Rough figures, taken from calculations and perturbed at random

{"formula": "fluorite-type calcium fluoride", "case": "vacancy-mediated Na diffusion on the Ca sublattice, triply negative", "xc": "approximate DFT (r2SCAN)", "remark": "The guest and the vacancy have formal charges of one sign, so they may repel, and be kept together only by the definition", "migration energy (E_m) for three-dimensional transport [eV]": 1.86}
{"formula": "rutile titanium dioxide", "case": "La hopping between interstitial positions, triply positive", "xc": "approximate hybrid DFT (HSE06)", "remark": "The r2SCAN search in the smaller supercell gave a path whose top lies 0.3 eV above this path's highest saddle in that same cell; r2SCAN's barrier changed by -0.38 eV from the smaller supercell to the larger, so it may not be converged in the cell's size; In r2SCAN a form with the displaced host atom further from the guest, or the host further rearranged, lies up to 0.7 eV below the lowest compact form", "migration energy (E_m) for three-dimensional transport [eV]": 1.6}